Surrogate-model predictions for real and hypothetical materials.

formula	symmetry	method	remark	result
CdAl₄P₄S	I4̄	ML-r²SCAN and r²SCAN+rVV10	-	electronic contribution to the dielectric constant 7.18
Tl solute in Cu at 500 K	-	ML-r2SCAN	-	Gibbs energy of GB segregation -0.75 eV
Zr₄MnN₂	Cmcm	ML-PBEsol	-	rigidity modulus 103 GPa
interface of In₀.₁₂₅Ga₀.₈₇₅As with In₀.₂₅Ga₀.₇₅P grown on GaP(001)	-	ML-HSE06 + SOC	this method failed a lab check	valence band step from In₀.₂₅Ga₀.₇₅P to In₀.₁₂₅Ga₀.₈₇₅As 0.65 eV